Estimated by a model fitted to DFT

tetragonal FePt(101)/cubic ZrIr₃(100) interface / ML-predicted r2SCAN+rVV10 / work of separation 4.37 J/m²
Cm AlGa3N4(010) [wurtzite (11-20)] on Cmcm Ta3N5(110) / ML-predicted r2SCAN+rVV10 / work of separation 1.8 J/m²
Cr(110) coating on Mo-terminated Mo₃Si(110) / ML-predicted r2SCAN+rVV10 (remark: this method has passed no lab check, and failed one on pairs that react) / work of separation 4.49 J/m²
Zn(0001) coating on Li-terminated LiAlO₂(101) / ML-predicted r2SCAN+rVV10 (remark: this method failed a lab check: a work of adhesion's change between two substrates) / work of separation 0.6 J/m²
tetragonal MoO₂(100)/CsCl-type NdZn(100) interface / ML-predicted r2SCAN+rVV10 / work of separation 2.66 J/m²
cubic LaSe(100)/fluorite-type PtIn₂(110) interface / ML-predicted r2SCAN+rVV10 / work of separation 1.52 J/m²
tetragonal Nb₃B₂(110)/hexagonal InGaO₃(0001) interface / ML-predicted r2SCAN+rVV10 (remark: this method failed a lab check: work of separation) / work of separation 3.3 J/m²
tetragonal Ta₃B₂(100)/α-Ti₂Se(110) interface / ML-predicted r2SCAN+rVV10 / work of separation 4.91 J/m²
rhombohedral PtTe(0001)/rock-salt LiF(100) interface / ML-predicted r2SCAN+rVV10 (remark: this method failed a lab check: work of separation) / work of separation 0.22 J/m²
Rh(001) coating on O-terminated PtCoO₂(0001) / ML-predicted r2SCAN+rVV10 (remark: this method has passed no lab check, and failed one on pairs that react) / work of separation 3.2 J/m²
hexagonal La₁₀Si₈O₃(101̄0)/monoclinic SrAl₄O₇(100) interface / ML-predicted r2SCAN+rVV10 (remark: this method failed a lab check: work of separation) / work of separation 1.06 J/m²
L12 VIr₃(111)/γ-Bi₂MoO₆(120) interface / ML-predicted r2SCAN+rVV10 (remark: this method failed a lab check: work of separation) / work of separation 1.77 J/m²